Machine-learning estimates for known or invented materials (not first-principles results):

We ran ML-r2SCAN on crystalline Ti3ScN4 on amorphous Al2O3 (remark: a learned potential made the glass; this method failed a lab check) and found that its EWF is 3.4 eV. When a largely disordered TaY/amorphous HfSiO₄ gate stack, with 7 interfacial O atoms per nm² is calculated with ML-r2SCAN (remark: a learned potential made the glass; this method failed a lab check), the EWF is 3.6 eV.